# Machine-learning estimates for materials that may not exist

We ran ML-HSE06 on KSc3O5 (space group Cmcm) and found that its predicted electronic band gap is 5.13 eV.

We ran ML-r2SCAN on the (011) surface of Ca2VO4Cl (space group Pbcm) (from the bulk band edges) and found that its valence band maximum below the vacuum level is 7.04 eV.

We ran ML-r2SCAN on a TiCuAl₂(001) slab (space group P4/mmm) and found that its E_vac − EF is 4.25 eV.

When the interchange of one Mg atom and one In atom in MgInIrO₆ (space group P3̄1c) (charge: 0) is calculated with ML-r2SCAN, the ΔE for site exchange of a nearby atom pair is 0.14 eV.

When Ta₃V₂SiC (space group Fd3̄m) is calculated with ML-PBEsol, the predicted electronic band gap is 0.00 eV.

We ran ML-DD-RSH-CAM on Nd on Te's site in TlCd6InTe8IBr (space group I4/mcm) (remark: further charges may be stable; 4f levels left out) and found that its transition level ε(0/-) measured from the VBM is 1.46 eV.

We ran ML-HSE06 on a platinum-for-gallium substitution in Mg₃Zn₃Ga₂Ag₂Se₁₀ (space group P4/n) (remark: further charges may be stable) and found that its transition level ε(+/0) measured from the VBM is 0.42 eV.

When a TlKS(101) slab (space group Pnma) is calculated with ML-r2SCAN, the surface formation energy is 0.18 J/m2.